Estimates, from a fitted model

Columns: ML-estimated volume modulus [GPa]; ML-estimated formation enthalpy [eV/atom]; ML-estimated mean atomic volume [Å³]
Te2Yb | 53 -1.22 29.5
BrO4Tl | 26 -0.24 16.93
Al2Li2Tb | 48 -0.30 19.91
V3CuH6S2O14 | 41 -1.63 10.18
Cu2S8Ti3 | 90 -1.16 18.06
CrO7Y3 (C2221, no. 20) | 140 -3.34 12.66
InMnOZr | 100 -1.42 15.78
Ga4Ho | 75 -0.45 18.94